| Formula | Space group | Case | Method | Result |
|---|---|---|---|---|
| GaPaV2O8 | #65 | (001) face, from the bulk band edges | ML-r2SCAN | E_vac − E_VBM 5.5 eV |
| ZnGa2GeN4 | #1 | - | ML-r2SCAN | E_form -0.5 eV atom⁻¹ |